Estimates, from a fitted model

ML-estimated E_g [eV]:
Ba4.1La0.33Sn0.67Sb0.9Se8 | 1.66
BaZrS1.3Te1.7 | 0.79
Ba3Cu2O5S2Sc2 | 3.00
Br2I3K2Ru | 1.45
CCuFNaS3 | 2.39
B0.5La1.5O3 (P21/c, #14) | 5.12
CuSbSrTe3 | 0.76
BCCdLiO5 | 4.97